Estimates for ideal, clean interfaces

Q: What does estimated r2SCAN+rVV10 give for a film of cubic LaCd(110) on cubic YSe(100)?
A: The work of separation is 1.11 J/m².

Q: What does estimated r2SCAN+rVV10 give for a film of cubic VH₂(110) on cubic CoCr₂O₄(110) (remark: this method failed a lab check: work of separation)?
A: The work of separation is 2.17 J/m².